Estimates for ideal, clean interfaces

When the TaIr$_{3}$(100)/Sr$_{3}$P$_{4}$(100) interface is calculated with surrogate r2SCAN+rVV10 (remark: this method failed a lab check: work of separation), the work of separation is 3.74 J/m².
When Fm-3m LaSe(100) on Imma Zn2SnO4(001) [spinel (100)] is calculated with surrogate r2SCAN+rVV10 (remark: this method failed a lab check: work of separation), the work of separation is 2.16 J/m².
We ran surrogate r2SCAN+rVV10 on the IrSi(010)/MoSi$_{2}$(101) interface and found that its work of separation is 3.64 J/m².
We ran surrogate r2SCAN+rVV10 on Pm-3m YAg(110) on P3121 GeO2(10-11) (remark: this method failed a lab check: work of separation) and found that its work of separation is 3.2 J/m².
When the interface between Pb(111) and Hf-terminated SrHfO$_{3}$(101) (orthorhombic perovskite structure) is calculated with surrogate r2SCAN+rVV10 (remark: this method failed a lab check: a work of adhesion's change between two substrates), the work of separation is 0.62 J/m².
When the V$_{2}$C(110)/tetragonal ZrO$_{2}$(100) interface is calculated with surrogate r2SCAN+rVV10 (remark: this method failed a lab check: work of separation), the work of separation is 3.35 J/m².
We ran surrogate r2SCAN+rVV10 on the SmRh(110)/NbB(010) interface and found that its work of separation is 3.57 J/m².
We ran surrogate r2SCAN+rVV10 on the Ni$_{3}$N(10$\bar{1}$1)/Ni$_{3}$Si(110) interface and found that its work of separation is 4.46 J/m².
When the Ac(100)/Pt(111) interface is calculated with surrogate r2SCAN+rVV10, the work of separation is 4.08 J/m².
When the Hf$_{5}$Si$_{3}$(10$\bar{1}$1)/Mo$_{2}$N(100) interface is calculated with surrogate r2SCAN+rVV10, the work of separation is 3.51 J/m².
We ran surrogate r2SCAN+rVV10 on the CaAg(001)/LaCuOSe(101) interface (remark: this method failed a lab check: work of separation) and found that its work of separation is 1.22 J/m².
When the Mg(10$\bar{1}$1)/Pt$_{2}$Ge(11$\bar{2}$1) interface is calculated with surrogate r2SCAN+rVV10, the work of separation is 2.89 J/m².
We ran surrogate r2SCAN+rVV10 on the CdTe(100)/BaS(100) interface and found that its work of separation is 0.61 J/m².
We ran surrogate r2SCAN+rVV10 on the AlB2-type YSi$_{2}$(11$\bar{2}$0)/α-W(111) interface and found that its work of separation is 3.54 J/m².
We ran surrogate r2SCAN+rVV10 on BaSnF6(11-20) on a rhombohedral Ga2O3(0001) substrate and found that its work of separation is 0.51 J/m².
We ran surrogate r2SCAN+rVV10 on the interface between Sb(0001) and MoO$_{3}$(100) (molybdite structure) (remark: this method failed a lab check: a work of adhesion's change between two substrates) and found that its work of separation is 0.42 J/m².
When the Ir$_{2}$Si(010)/MgSe(100) interface is calculated with surrogate r2SCAN+rVV10 (remark: this method failed a lab check: work of separation), the work of separation is 1.07 J/m².
We ran surrogate r2SCAN+rVV10 on the GeS(001)/Cs$_{2}$PbCl$_{6}$(110) interface and found that its work of separation is 0.43 J/m².
We ran surrogate r2SCAN+rVV10 on the Cd(0001)/CaMg$_{2}$Sb$_{2}$(0001) interface (remark: this method failed a lab check: work of separation) and found that its work of separation is 0.73 J/m².
We ran surrogate r2SCAN+rVV10 on the interface between Tl(0001) and WSi-terminated W$_{5}$Si$_{3}$(110) (W5Si3 structure) (remark: this method has passed no lab check, and failed one on pairs that react) and found that its work of separation is 1.93 J/m².
When the Na$_{2}$Se(110)/BaHI(001) interface is calculated with surrogate r2SCAN+rVV10, the work of separation is 0.31 J/m².
We ran surrogate r2SCAN+rVV10 on the TiO(20$\bar{1}$)/LaOBr(001) interface (remark: this method failed a lab check: work of separation) and found that its work of separation is 0.63 J/m².
We ran surrogate r2SCAN+rVV10 on the BaMg$_{2}$Sb$_{2}$(10$\bar{1}$1)/Li$_{3}$Sb(100) interface and found that its work of separation is 0.95 J/m².
When the NdZn(100)/PtAs$_{2}$(100) interface is calculated with surrogate r2SCAN+rVV10 (remark: this method failed a lab check: work of separation), the work of separation is 2.93 J/m².
When the FeRh(100)/NbAs(001) interface is calculated with surrogate r2SCAN+rVV10, the work of separation is 4.39 J/m².
When the Os(0001)/Y$_{4}$C$_{5}$(110) interface is calculated with surrogate r2SCAN+rVV10, the work of separation is 3.03 J/m².
When Pmc21 InGaN2(110) [wurtzite (10-10)] on Pmc21 AlInN2(010) [wurtzite (10-10)] is calculated with surrogate r2SCAN+rVV10, the work of separation is 3.73 J/m².
We ran surrogate r2SCAN+rVV10 on the Cs$_{2}$GeF$_{6}$(110)/HoNiSb(110) interface and found that its work of separation is 0.7 J/m².
We ran surrogate r2SCAN+rVV10 on the Cr(110)/MgO(100) interface (remark: this method failed a lab check: work of separation) and found that its work of separation is 0.94 J/m².
We ran surrogate r2SCAN+rVV10 on Pm-3n Mo3Ge(100) on Cmc21 MoP2(010) and found that its work of separation is 3.06 J/m².
When the Sc$_{2}$S$_{3}$(001)/RbI(110) interface is calculated with surrogate r2SCAN+rVV10, the work of separation is 0.55 J/m².
We ran surrogate r2SCAN+rVV10 on the TiAl(101)/YPt$_{3}$(100) interface and found that its work of separation is 4.9 J/m².